Machine-learning estimates, not calculations

With ML-estimated HSE, we obtain for the complex formed by Se incorporated on the O sublattice and Mn incorporated on the Zr sublattice in m-O<sub>2</sub>Zr a binding energy (positive if they attract) (Mn_Zr(+1) + Se_O(+2) → Mn_Zr–Se_O(+3)) of 1.01 eV.

Calculations on the complex formed by Y incorporated on the Si sublattice and Ga incorporated on the N sublattice in N<sub>2</sub>OSi<sub>2</sub> (#36) with ML-HSE yield a binding energy (positive if they attract) (Fermi level at mid-gap) of 0.48 eV.

Calculations on the complex formed by F at an interstitial site and C incorporated on the O sublattice in alpha-Al<sub>2</sub>O<sub>3</sub> (#167) with ML-estimated HSE yield a binding energy (positive if they attract) (C_O(0) + F_i(-1) → C_O–F_i(-1)) of 1.23 eV.

With ML-estimated HSE, we obtain for the complex formed by a Si interstitial and Pt at a substitutional site in Si-I a binding energy (positive if they attract) (Pt_Si(0) + Si_i(0) → Pt_Si–Si_i(0)) of 2.51 eV.